Machine-learning estimates for known or invented materials

[ML-r2SCAN+rVV10 with HSE06 band edges] P-3m1 MgBr2(0001)/F-43m SiC(111)B heterointerface: valence offset (film less substrate) = -2.87 eV
[ML-r2SCAN+rVV10 with HSE06 band edges] Fm-3m NaBr(100) on Pa-3 PtAs2(100): valence offset (film less substrate) = -2.07 eV
[ML-r2SCAN+rVV10 with HSE06 band edges] Pnna GeAsSe(001)/R-3m Bi2Se3(0001) heterointerface: valence offset (film less substrate) = -0.27 eV
[ML-r2SCAN+rVV10 with HSE06 band edges] Fm-3m NaCl(100) on 4H SiC(10-10), fit 2: valence offset (film less substrate) = -2.64 eV
[ML-r2SCAN+rVV10 with HSE06 band edges] P-4m2 AlInAs2(100) [zincblende (110)]/I-42d CuBSe2(101) heterointerface: valence offset (film less substrate) = -0.07 eV
[ML-r2SCAN+rVV10 with HSE06 band edges] P-4m2 Si3Ge(110) [diamond structure (100)]/P42/nmc ZrO2(101) heterointerface: valence offset (film less substrate) = 4.08 eV
[ML-r2SCAN+rVV10 with HSE06 band edges] Pm-3m LaAlO3(110) on Fm-3m KF(100): valence offset (film less substrate) = 2.83 eV
[ML-r2SCAN+rVV10 with HSE06 band edges] Fm-3m PbSe(100)/P42/ncm AuI(001) heterointerface: valence offset (film less substrate) = 0.81 eV
[ML-r2SCAN+rVV10 with HSE06 band edges] Pnma Sr2Ge(010) on R-3m MgCN2(01-12): valence offset (film less substrate) = 3.47 eV
[ML-r2SCAN+rVV10 with HSE06 band edges] Pnma BiCuS2(001) on I-42d CuBSe2(101): valence offset (film less substrate) = -0.67 eV
[ML-r2SCAN+rVV10 with HSE06 band edges] Fm-3m SrS(100) on P-4m2 InGaAs2(100) [zincblende (110)]: valence offset (film less substrate) = -1.50 eV
[ML-r2SCAN+rVV10 with HSE06 band edges] Fm-3m K2SnCl6(100)/Pnma Sb2Se3(100) heterointerface: valence offset (film less substrate) = -1.81 eV
[ML-r2SCAN+rVV10 with HSE06 band edges] P63/mmc InGaO3(0001)/P63/mmc MoTe2(0001) heterointerface, lattice match 2: valence offset (film less substrate) = -2.99 eV
[ML-r2SCAN+rVV10 with HSE06 band edges] C2/m AlNbO4(001) on P63mc ZnO(0001)A, fit 2: valence offset (film less substrate) = -1.13 eV
[ML-r2SCAN+rVV10 with HSE06 band edges] F-43m HoNiSb(110)/Pbam PbZrO3(100) heterointerface (remark: 4f levels left out): valence offset (film less substrate) = 2.02 eV
[ML-r2SCAN+rVV10 with HSE06 band edges] F-43m ZnSe(110)/I-42m Cu2CdGeSe4(001) heterointerface: valence offset (film less substrate) = -1.29 eV